Compound & Theory & Remark & Vth change [V] \\
\hline
amorphous SiO₂/HfO₂ interface modified by an oxide layer of 50 at.% Dy and 50 at.% Mo on a cation basis & ML-DFT (r2SCAN) & a learned potential made the glass; this method failed a lab check; the HfO2 is largely crystalline & -0.237 \\
amorphous SiO2/HfO2 with an oxide layer of 50% Ge and 50% Sr, at 10.9×10¹⁴ cations/cm² & ML-DFT (r2SCAN) & a learned potential made the glass; this method failed a lab check; the HfO2 is largely crystalline & -0.633 \\
amorphous SiO₂/HfO₂ interface modified by a layer of ytterbium oxide & ML-DFT (r2SCAN) & a learned potential made the glass; this method failed a lab check; the HfO2 is largely crystalline & -0.253 \\
amorphous SiO2/HfO2 with an oxide layer of 75% Bi and 25% Po & ML-DFT (r2SCAN) & a learned potential made the glass; this method failed a lab check; the HfO2 is largely crystalline & -0.804 \\
amorphous SiO2/HfO2 with an oxide layer of 75% Tl and 25% In & ML-DFT (r2SCAN) & a learned potential made the glass; this method failed a lab check; the HfO2 is largely crystalline & -1.008 \\
amorphous SiO₂/HfO₂ interface modified by an oxide layer of 75 at.% Nb and 25 at.% Po on a cation basis & ML-DFT (r2SCAN) & a learned potential made the glass; this method failed a lab check; the HfO2 is largely crystalline & -0.645 \\
amorphous SiO₂/HfO₂ interface modified by an oxide layer of 50 at.% Ho and 50 at.% Nb on a cation basis & ML-DFT (r2SCAN) & a learned potential made the glass; this method failed a lab check; the HfO2 is largely crystalline & -0.149 \\
amorphous SiO₂/HfO₂ interface modified by an oxide layer of 50 at.% Te and 50 at.% V on a cation basis & ML-DFT (r2SCAN) & a learned potential made the glass; this method failed a lab check; the HfO2 is largely crystalline & -0.665 \\
amorphous SiO₂/HfO₂ interface modified by an oxide layer of 75 at.% Lu and 25 at.% Mg on a cation basis & ML-DFT (r2SCAN) & a learned potential made the glass; this method failed a lab check; the HfO2 is largely crystalline & -0.264 \\
amorphous SiO₂/HfO₂ interface modified by an oxide layer of 50 at.% Ba and 50 at.% Tl on a cation basis & ML-DFT (r2SCAN) & a learned potential made the glass; this method failed a lab check; the HfO2 is largely crystalline & -1.284 \\
amorphous SiO₂/HfO₂ interface modified by an oxide layer of 75 at.% Ac and 25 at.% W on a cation basis & ML-DFT (r2SCAN) & a learned potential made the glass; this method failed a lab check; the HfO2 is largely crystalline & -0.513 \\
amorphous SiO₂/HfO₂ interface modified by an oxide layer of 75 at.% Al and 25 at.% In on a cation basis & ML-DFT (r2SCAN) & a learned potential made the glass; this method failed a lab check; the HfO2 is largely crystalline & 0.093 \\
amorphous SiO₂/HfO₂ interface with 3.6×10¹⁴ tantalum atoms per cm² added as an oxide layer & ML-DFT (r2SCAN) & a learned potential made the glass; this method failed a lab check; the HfO2 is largely crystalline & -0.220 \\
amorphous SiO₂/HfO₂ interface modified by an oxide layer of 75 at.% Ta and 25 at.% Bi on a cation basis & ML-DFT (r2SCAN) & a learned potential made the glass; this method failed a lab check; the HfO2 is largely crystalline & -0.369 \\
amorphous SiO₂/HfO₂ interface modified by an oxide layer of 75 at.% Te and 25 at.% Dy on a cation basis & ML-DFT (r2SCAN) & a learned potential made the glass; this method failed a lab check; the HfO2 is largely crystalline & -0.692 \\
amorphous SiO₂/HfO₂ interface modified by an oxide layer of 50 at.% B and 50 at.% Sr on a cation basis & ML-DFT (r2SCAN) & a learned potential made the glass; this method failed a lab check; the HfO2 is largely crystalline & -0.783 \\
amorphous SiO₂/HfO₂ interface with 10.9×10¹⁴ vanadium atoms per cm² added as an oxide layer & ML-DFT (r2SCAN) & a learned potential made the glass; this method failed a lab check; the HfO2 is largely crystalline & -0.233 \\
stack with a mixed oxide of barium (50%) and scandium (50%) between amorphous SiO₂ and amorphous HfO₂ at a coverage of 10.9×10¹⁴ cations/cm² & ML-DFT (r2SCAN) & a learned potential made the glass; this method failed a lab check; the HfO2 is largely crystalline & -0.869 \\
amorphous SiO₂/HfO₂ interface modified by an oxide layer of 75 at.% Rb and 25 at.% Dy on a cation basis & ML-DFT (r2SCAN) & a learned potential made the glass; this method failed a lab check; the HfO2 is largely crystalline & -1.717 \\
amorphous SiO₂/HfO₂ interface modified by an oxide layer of 75 at.% Li and 25 at.% Po on a cation basis & ML-DFT (r2SCAN) & a learned potential made the glass; this method failed a lab check; the HfO2 is largely crystalline & -1.076 \\
amorphous SiO₂/HfO₂ interface modified by an oxide layer of 50 at.% In and 50 at.% Rb on a cation basis & ML-DFT (r2SCAN) & a learned potential made the glass; this method failed a lab check; the HfO2 is largely crystalline & -1.204 \\
amorphous SiO₂/HfO₂ interface modified by an oxide layer of 75 at.% Cs and 25 at.% Pa on a cation basis & ML-DFT (r2SCAN) & a learned potential made the glass; this method failed a lab check; the HfO2 is largely crystalline & -1.584 \\
amorphous SiO₂/HfO₂ interface modified by an oxide layer of 50 at.% Pr and 50 at.% Sn on a cation basis & ML-DFT (r2SCAN) & a learned potential made the glass; this method failed a lab check; the HfO2 is largely crystalline & -0.337 \\
amorphous SiO2/HfO2 with an oxide layer of 75% Sn and 25% Bi & ML-DFT (r2SCAN) & a learned potential made the glass; this method failed a lab check; the HfO2 is largely crystalline & -0.212 \\
amorphous SiO₂/HfO₂ interface modified by an oxide layer of 75 at.% Tb and 25 at.% Nb on a cation basis & ML-DFT (r2SCAN) & a learned potential made the glass; this method failed a lab check; the HfO2 is largely crystalline & -0.285 \\
amorphous SiO₂/HfO₂ interface modified by an oxide layer of 75 at.% Eu and 25 at.% Ag on a cation basis & ML-DFT (r2SCAN) & a learned potential made the glass; this method failed a lab check; the HfO2 is largely crystalline & -0.689 \\
amorphous SiO₂/HfO₂ interface with 10.9×10¹⁴ yttrium atoms per cm² added as an oxide layer & ML-DFT (r2SCAN) & a learned potential made the glass; this method failed a lab check; the HfO2 is largely crystalline & -0.389 \\
amorphous SiO2/HfO2 with an oxide layer of 75% Al and 25% U & ML-DFT (r2SCAN) & a learned potential made the glass; this method failed a lab check; the HfO2 is largely crystalline & 0.090 \\
amorphous SiO₂/HfO₂ interface modified by an oxide layer of 50 at.% Bi and 50 at.% Te on a cation basis & ML-DFT (r2SCAN) & a learned potential made the glass; this method failed a lab check; the HfO2 is largely crystalline & -0.719 \\
amorphous SiO₂/HfO₂ interface modified by an oxide layer of 75 at.% Sc and 25 at.% W on a cation basis & ML-DFT (r2SCAN) & a learned potential made the glass; this method failed a lab check; the HfO2 is largely crystalline & -0.123 \\
amorphous SiO₂/HfO₂ interface modified by an oxide layer of 75 at.% Ra and 25 at.% Po on a cation basis & ML-DFT (r2SCAN) & a learned potential made the glass; this method failed a lab check; the HfO2 is largely crystalline & -1.387 \\